Al4 O9 V2 (P-3c1) was studied in ML-HSE06, where its clamped-ion dielectric permittivity ε(∞) equals 3.9.
Within ML-r2SCAN, Bi1 Co1 O6 Te1 (P-31c) is found to have a clamped-ion dielectric permittivity ε(∞) of 5.6.
La4 O1 P2 Te2 (C2/m) was studied in ML-HSE06, where its clamped-ion dielectric permittivity ε(∞) equals 9.
Ni2 O5 Sr2 (C2/m) was studied in ML-HSE06, where its clamped-ion dielectric permittivity ε(∞) equals 5.0.